Machine-learning estimates, not calculations

compound; system; functional; remark; depth of the -1/-2 level below the CBM [eV]
4H-SiC; complex of Au on the C sublattice and one Ga atom in place of a host Si atom at nearest-neighbour separation; ML-predicted HSE06; shallow levels aren't counted; 0.96